Surrogate-model predictions

Calculations on Fm-3m Ac(110) on Pm-3m Ti3InN(110) with estimated r2SCAN+rVV10 yield an ideal work of separation (W<sub>sep</sub>) of 2.64 J/m².
With estimated r2SCAN+rVV10, we obtain for orthorhombic Zr<sub>3</sub>AlN (010) with an orthorhombic Ta<sub>5</sub>B<sub>6</sub> (010) overlayer an ideal work of separation (W<sub>sep</sub>) of 5.2 J/m².
With estimated r2SCAN+rVV10, we obtain for P42/mnm IrO2(100) on Immm Ti3B4(001) an ideal work of separation (W<sub>sep</sub>) of 5.38 J/m².
With estimated r2SCAN+rVV10, we obtain for rhombohedral Bi<sub>3</sub>Se<sub>4</sub> (0001) with a γ′-Cu<sub>3</sub>Al (001) overlayer an ideal work of separation (W<sub>sep</sub>) of 1.23 J/m².
With estimated r2SCAN+rVV10, we obtain for orthorhombic Sr<sub>3</sub>Sn<sub>2</sub>O<sub>7</sub> (100) with an orthorhombic CoGe<sub>2</sub> (110) overlayer (remark: this method failed a lab check: work of separation) an ideal work of separation (W<sub>sep</sub>) of 1.39 J/m².
Calculations on cubic LaRu<sub>2</sub> (111) with a hexagonal Ru (0001) overlayer with estimated r2SCAN+rVV10 yield an ideal work of separation (W<sub>sep</sub>) of 3.28 J/m².
Calculations on cubic ZrIr<sub>3</sub> (100) with a L12 VIr<sub>3</sub> (111) overlayer with estimated r2SCAN+rVV10 yield an ideal work of separation (W<sub>sep</sub>) of 5.35 J/m².
With estimated r2SCAN+rVV10, we obtain for P4/nmm PbClF(001) on R3m KNO3(11-20) an ideal work of separation (W<sub>sep</sub>) of 0.3 J/m².
With estimated r2SCAN+rVV10, we obtain for cubic TaIr<sub>3</sub> (100) with a B2 ErMg (110) overlayer an ideal work of separation (W<sub>sep</sub>) of 4.48 J/m².
With estimated r2SCAN+rVV10, we obtain for sulvanite-type Cu<sub>3</sub>VSe<sub>4</sub> (100) with a tetragonal SrHCl (001) overlayer an ideal work of separation (W<sub>sep</sub>) of 0.5 J/m².
With estimated r2SCAN+rVV10, we obtain for rhombohedral NaScO<sub>2</sub> (10-14) with a hexagonal WN (0001) overlayer (remark: this method failed a lab check: work of separation) an ideal work of separation (W<sub>sep</sub>) of 1.61 J/m².
Calculations on cubic AlAs (110) with a PbFCl-type CaHBr (001) overlayer with estimated r2SCAN+rVV10 yield an ideal work of separation (W<sub>sep</sub>) of 0.24 J/m².
Calculations on P-6m2 TaN(10-10) on Pnnm FeSe2(001) with estimated r2SCAN+rVV10 (remark: this method failed a lab check: work of separation) yield an ideal work of separation (W<sub>sep</sub>) of 0.58 J/m².
With estimated r2SCAN+rVV10, we obtain for Re (0001) bonded to GeO<sub>2</sub> (101) (rutile structure) (remark: this method failed a lab check: a work of adhesion's change between two substrates) a separation work of 2.2 J/m².
Calculations on orthorhombic SrCaGe (001) with a hexagonal Hf (10-10) overlayer with estimated r2SCAN+rVV10 (remark: this method failed a lab check: work of separation) yield an ideal work of separation (W<sub>sep</sub>) of 1.69 J/m².
Calculations on I4/mmm Bi2O2Se(103) on Fm-3m GeTe(110) with estimated r2SCAN+rVV10 yield an ideal work of separation (W<sub>sep</sub>) of 0.61 J/m².